# Machine-learning estimates for known or invented materials (not first-principles results)

| Crystal | Symmetry | System | Method | Remark | (1+/0) charge transition level above the VBM [eV] |
|---|---|---|---|---|---|
| rhombohedral Sc$_{3}$Mg$_{2}$BiS$_{8}$ | R$\bar{3}$m | Zr$_{\mathrm{Sc}}$ defect | ML-DFT-HSE06 | further charges may be stable | 2.06 |
| monoclinic Ti$_{2}$ZrPb$_{3}$O$_{9}$ | Cm | Ga$_{\mathrm{Zr}}$ defect | ML-r2SCAN with HSE06 band edges | further charges may be stable | 0.14 |
| orthorhombic MgRbCl$_{3}$ | Pnma | Rb$_{\mathrm{i}}$ defect | ML-DFT-HSE06 | further charges may be stable | 5.88 |
| orthorhombic GaCa$_{2}$AgS$_{4}$ | Pnc2 | Ga$_{\mathrm{Ca}}$ defect | ML-r2SCAN with HSE06 band edges | further charges may be stable | 1.61 |
| tetragonal InCuGeSe$_{4}$ | I$\bar{4}$ | P$_{\mathrm{In}}$ defect | ML-DD-RSH-CAM | further charges may be stable | 1.18 |
| trigonal Nb$_{3}$SBr$_{7}$ | P3m1 | H$_{\mathrm{i}}$ defect | ML-r2SCAN+rVV10 with HSE06 band edges | further charges may be stable | 0.69 |
| monoclinic Li$_{6}$HoB$_{3}$O$_{9}$ | P2$_{1}$/c | C$_{\mathrm{O}}$ defect | ML-DD-RSH-CAM | further charges may be stable; 4f levels left out | 4.17 |
| triclinic RbZn$_{2}$HP$_{2}$O$_{8}$ | P$\bar{1}$ | Tb$_{\mathrm{Zn}}$ defect | ML-r2SCAN with HSE06 band edges | further charges may be stable; 4f levels left out | 4.95 |